Estimated by a model fitted to DFT

At the ML-predicted r2SCAN+rVV10 level, a film of MnPd(001) on PtP2(100) (remark: this method failed a lab check: work of separation) shows a work of separation of 3.13 J/m^2.
At the ML-predicted r2SCAN+rVV10 level, a film of Ti3B4(001) on IrGe4(10-10) shows a work of separation of 2.93 J/m^2.
At the ML-predicted r2SCAN+rVV10 level, a film of PaIr3(111) on fcc Co(100) shows a work of separation of 4.48 J/m^2.
According to ML-predicted r2SCAN+rVV10, a film of TaS2(0001) on NiFe2O4(100) [spinel (110)] (remark: this method failed a lab check: work of separation) has a work of separation of 0.41 J/m^2.
At the ML-predicted r2SCAN+rVV10 level, a film of CaCd2Sb2(0001) on Th3N4(0001) shows a work of separation of 0.94 J/m^2.
At the ML-predicted r2SCAN+rVV10 level, Pm-3m LaZn(110) on P63/mmc MoS2(0001) (remark: this method failed a lab check: work of separation) shows a work of separation of 1.08 J/m^2.
At the ML-predicted r2SCAN+rVV10 level, a film of V2B3(010) on ZrMo2(110) shows a work of separation of 4.9 J/m^2.
At the ML-predicted r2SCAN+rVV10 level, a film of CaMg2N2(0001) on Sr3SiO5(101) shows a work of separation of 1.31 J/m^2.
At the ML-predicted r2SCAN+rVV10 level, I4/mmm Hf3Te2(001) on I4/mmm TiAl3(112) shows a work of separation of 0.84 J/m^2.
At the ML-predicted r2SCAN+rVV10 level, a Cd(0001) coating on CaF2(111) (remark: this method failed a lab check: a work of adhesion's change between two substrates) shows a work of separation of 0.33 J/m^2.
At the ML-predicted r2SCAN+rVV10 level, a film of WSi2(001) on Ni3S2(01-12) shows a work of separation of 3.31 J/m^2.
According to ML-predicted r2SCAN+rVV10, a Pb(001) coating on LaScO3(010) (remark: this method failed a lab check: a work of adhesion's change between two substrates) has a work of separation of 0.97 J/m^2.
According to ML-predicted r2SCAN+rVV10, a film of TaSi2(10-10) on NaCl(100) (remark: this method failed a lab check: work of separation) has a work of separation of 0.67 J/m^2.
According to ML-predicted r2SCAN+rVV10, a film of RhTe(10-11) on YGe(001) has a work of separation of 1.87 J/m^2.
At the ML-predicted r2SCAN+rVV10 level, a CuPd(110) coating on ε-TaN-type TaN(10−11) (remark: this method has passed no lab check, and failed one on pairs that react) shows a work of separation of 3.17 J/m^2.
At the ML-predicted r2SCAN+rVV10 level, a film of BaSnO3(100) on CaPtO3(010) shows a work of separation of 1.59 J/m^2.
At the ML-predicted r2SCAN+rVV10 level, a film of Cs2GeF6(110) on SnTe(110) shows a work of separation of 0.26 J/m^2.
According to ML-predicted r2SCAN+rVV10, P63/mmc AuSn(10-10) on P42/mnm GeO2(100) (remark: this method failed a lab check: work of separation) has a work of separation of 0.61 J/m^2.
According to ML-predicted r2SCAN+rVV10, a film of NbC(100) on Ta2Se(001) has a work of separation of 0.75 J/m^2.
According to ML-predicted r2SCAN+rVV10, a film of Lu2WO6(101) on InNbO4(010) has a work of separation of 2.07 J/m^2.
According to ML-predicted r2SCAN+rVV10, I4/m Ti5Te4(100) on P6/mmm MgB2(0001) has a work of separation of 1.97 J/m^2.
According to ML-predicted r2SCAN+rVV10, a film of Ti3AlC(100) on tetragonal GeO2(100) (remark: this method failed a lab check: work of separation) has a work of separation of 3.86 J/m^2.
At the ML-predicted r2SCAN+rVV10 level, a film of NbRu(101) on Mo3B2(201) shows a work of separation of 5.05 J/m^2.
At the ML-predicted r2SCAN+rVV10 level, Fd-3m PrPt2(100) on P21/c ZnAs2(100) (remark: this method failed a lab check: work of separation) shows a work of separation of 2.04 J/m^2.